Surrogate-model predictions for materials that may not exist (not simulated directly):

## amorphous Hf2Y2O7 on Si
ML-r2SCAN with hybrid band edges results
remark: a learned potential made the glass; this method failed a lab check
conduction band discontinuity ΔE_c (positive if higher in Hf2Y2O7): 1.64 eV

## amorphous Lu0.8Y0.2O1.5 on GaN
ML-r2SCAN with hybrid band edges results
remark: a learned potential made the glass; this method failed a lab check
conduction band discontinuity ΔE_c (positive if higher in Lu0.8Y0.2O1.5): 1.30 eV

## amorphous Ga0.9Pr0.1O1.5/GaN insulator-semiconductor interface
ML-r2SCAN with hybrid band edges results
remark: a learned potential made the glass; this method failed a lab check; 4f levels left out
conduction band discontinuity ΔE_c (positive if higher in Ga0.9Pr0.1O1.5): 0.56 eV

## amorphous Zr0.6Y0.4O1.8/GaN insulator-semiconductor interface
ML-r2SCAN with hybrid band edges results
remark: a learned potential made the glass; this method failed a lab check
conduction band discontinuity ΔE_c (positive if higher in Zr0.6Y0.4O1.8): 1.43 eV

## amorphous Al0.8Ti0.2O1.6/Si insulator-semiconductor interface
ML-r2SCAN with hybrid band edges results
remark: a learned potential made the glass; this method failed a lab check
conduction band discontinuity ΔE_c (positive if higher in Al0.8Ti0.2O1.6): 0.95 eV

## amorphous Ti0.8B0.2O1.9/Si insulator-semiconductor interface
ML-r2SCAN with hybrid band edges results
remark: a learned potential made the glass; this method failed a lab check
conduction band discontinuity ΔE_c (positive if higher in Ti0.8B0.2O1.9): 0.25 eV

## amorphous Si2Sc2O7/InGaP2 insulator-semiconductor interface
ML-r2SCAN with hybrid band edges results
remark: a learned potential made the glass; this method failed a lab check
conduction band discontinuity ΔE_c (positive if higher in Si2Sc2O7): 2.82 eV

## amorphous Ge0.9Al0.1O1.95/4H-SiC insulator-semiconductor interface
ML-r2SCAN with hybrid band edges results
remark: a learned potential made the glass; this method failed a lab check
conduction band discontinuity ΔE_c (positive if higher in Ge0.9Al0.1O1.95): 0.08 eV